Within ML-r²SCAN+U, orthorhombic TiCuPd2O6 in Cmmm is found to have a maximum local moment m_max of 0.62 Bohr magnetons.

Within ML-HSE06, orthorhombic CaVO3 in Pnma is found to have a maximum local moment m_max of 0.72 Bohr magnetons.